Machine-learning estimates for known or invented materials (not calculations)

We ran ML-r2SCAN meta-GGA on Y-211 (BaY2CuO5) [P4/mbm] (remark: without LO-TO splitting) and found that its highest zone-center phonon is 656 cm-1.

We ran ML-r2SCAN meta-GGA on TmGaGe [I41md] and found that its formation energy is -0.66 eV/atom.

When magnesium hydroxide fluoride (Mg(OH)F) [Pnma] is calculated with ML-r2SCAN and HSE06, the static dielectric constant is 5.86.

When Na3W2Cl9 [P63/mmc] is calculated with ML-r2SCAN+U+rVV10, the bulk modulus is 18.3 GPa.

When amorphous Si59Sc41 oxynitride with 28% N is calculated with ML-r2SCAN meta-GGA (remark: a learned potential made the glass), the formation energy is -2.64 eV/atom.

When the interface of barium titanate with lanthanum scandate, (001) orientation, at the in-plane lattice constant of PbZr0.5Ti0.5O3 is calculated with an ML model of a dielectric-dependent hybrid+SOC (remark: this method failed a lab check), the electron barrier from the first layer into the second is 2.75 eV.

When Sr2Ca2Sb2O [I4/mmm] is calculated with ML-r2SCAN and r2SCAN+rVV10, the static dielectric constant is 17.1.

When a-Sn13S44Se22Te21 is calculated with ML-r2SCAN+rVV10 (remark: a learned potential made the glass), the density is 4.05 g/cm³.

We ran ML-r2SCAN meta-GGA on Mn2MgDy6 [C2/m] and found that its formation energy is 0.00 eV/atom.

When nitrosyl hexafluorophosphate ((NO)(PF6)) [P-1] (T = 300 K) is calculated with ML-r2SCAN+rVV10, the isotopically pure lattice thermal conductivity is 1.51 W/(m K).

When Ca3Hf3C3S2O9 [P-1] is calculated with ML-r2SCAN meta-GGA, the hole mass is 3.7 m_e.

We ran ML-PBEsol+SOC on Mg4Nb5Zn4Ga7 [P4/mmm] and found that its resistivity at 300 K is 22.8 μΩ cm.